Machine-learning estimates for real and hypothetical materials (not first-principles results).

formula; symmetry; case; functional; result
Ba26Hg5Mg2Te29; I4/mmm; -; ML-DFT-r2SCAN; lattice contribution to the thermal conductivity at 300 K (directional average, single isotope per element, r2SCAN + BTE) 1.12 W/mK
Ni2P2O7; P-31m; at 300 K; ML-r2SCAN+U; isotopically pure lattice thermal conductivity 5.5 W/mK
CaAg2O4; I41/a; at 300 K; ML-DFT-r2SCAN; isotopically pure lattice thermal conductivity 11.8 W/mK
Cr2S3; R-3; calculated at 300 K; ML-DFT-r2SCAN; isotopically pure lattice thermal conductivity 15.0 W/mK
CCaO3; R-3c; calculated at 300 K; ML-DFT-r2SCAN; isotopically pure lattice thermal conductivity 2.83 W/mK
GdZn7Ni11AlO32; Cm; at 300 K; ML-r2SCAN+U; isotopically pure lattice thermal conductivity 11.8 W/mK
RbSe2Tb; P4332; -; ML-r2SCAN+rVV10; lattice contribution to the thermal conductivity at 300 K (directional average, single isotope per element, r2SCAN + BTE) 2.61 W/mK
In2S2Te; I41md; -; ML-r2SCAN+rVV10; lattice contribution to the thermal conductivity at 300 K (directional average, single isotope per element, r2SCAN + BTE) 1.72 W/mK
Ba3LiO21Ta3Ti5; Cmc21; -; ML-DFT-r2SCAN; lattice contribution to the thermal conductivity at 300 K (directional average, single isotope per element, r2SCAN + BTE) 2.03 W/mK
H2O6P2RbV; Cmc21; calculated at 300 K; ML-r2SCAN+U; isotopically pure lattice thermal conductivity 1.95 W/mK
Ag6TaVS8; P-4m2; at 300 K; ML-r2SCAN+rVV10; isotopically pure lattice thermal conductivity 1.32 W/mK
MgTe2V2O8; R3; at 300 K; ML-r2SCAN+U; isotopically pure lattice thermal conductivity 4.6 W/mK
AgCd2InSe4; I-42m; at 300 K; ML-r2SCAN+rVV10; isotopically pure lattice thermal conductivity 1.40 W/mK
Au2CrF16MnV; Amm2; calculated at 300 K; ML-r2SCAN+U; isotopically pure lattice thermal conductivity 1.19 W/mK
CsMgScTe3; Cmcm; -; ML-DFT-r2SCAN; lattice contribution to the thermal conductivity at 300 K (directional average, single isotope per element, r2SCAN + BTE) 1.09 W/mK
As2Ba3CaLiN; P4/mmm; calculated at 300 K; ML-DFT-r2SCAN; isotopically pure lattice thermal conductivity 1.62 W/mK
AsKNaRb; P-3m1; calculated at 300 K; ML-r2SCAN+rVV10; isotopically pure lattice thermal conductivity 0.94 W/mK
CsNa5As2; P3m1; at 300 K; ML-DFT-r2SCAN; isotopically pure lattice thermal conductivity 0.73 W/mK
WMoS6; R3; temperature: 300; ML-DFT-r2SCAN; lattice contribution to the thermal conductivity at 300 K (directional average, single isotope per element, r2SCAN + BTE) 20.5 W/mK
BaFe2O8S2; P1; calculated at 300 K; ML-r2SCAN+U; isotopically pure lattice thermal conductivity 1.56 W/mK
F4RhV; P21/c; calculated at 300 K; ML-r2SCAN+U; isotopically pure lattice thermal conductivity 7.4 W/mK
H2SSr2; P-3m1; -; ML-r2SCAN+rVV10; lattice contribution to the thermal conductivity at 300 K (directional average, single isotope per element, r2SCAN + BTE) 7.6 W/mK
Al4La2O9; Pbam; calculated at 300 K; ML-DFT-r2SCAN; isotopically pure lattice thermal conductivity 5.0 W/mK
LaGaO4; P21/c; at 300 K; ML-DFT-r2SCAN; isotopically pure lattice thermal conductivity 3.16 W/mK